Surrogate-model predictions

Formula  Space group  System  Method  Migration barrier [eV]
ordered zinc-blende In$_{0.5}$Ga$_{0.5}$As  P$\bar{4}$m2, No. 115  interstitial Pt (Pt$_\text{i}$) diffusion, +2 charge state  estimated HSE06  0.77
HfO2  P21/c  Se migration by the interstitial mechanism, monoclinic, charge -2  surrogate r²SCAN  1.95
bulk 2H-tungsten disulphide  P6$_{3}$/mmc, No. 194  interstitial Sb (Sb$_\text{i}$) diffusion, -1 charge state  surrogate HSE06  1.06
rhombohedral lithium tantalate  R3c, No. 161  interstitial Ge (Ge$_\text{i}$) diffusion, +4 charge state  estimated r²SCAN  2.27